Surrogate-model predictions

Compound, Space group, Case, Functional, Result
α-Al2O3, -, Sb at a site normally held by Al immediately neighbouring an interstitial O atom, ML-estimated HSE06, energy released by the reaction Sb_Al(+2) + O_i(+1) → Sb_Al–O_i(+3) -0.91 eV
zircon-type HfSiO4, -, N_O substitution next to W substituting for Si, ML-HSE06, charge-conserving binding energy for N_O(-1) + W_Si(-1) → N_O–W_Si(-2) -0.16 eV
4H-SiC, P63mc, Fe_i-H_i complex, surrogate HSE06, pair binding energy (Fe_i(0) + H_i(+1) → Fe_i–H_i(+1)) 1.3 eV
hexagonal La2O3, -, C interstitial as a nearest neighbour of interstitial O, ML-estimated HSE06, binding energy (positive if they attract) (C_i(0) + O_i(-2) → C_i–O_i(-2)) 0.59 eV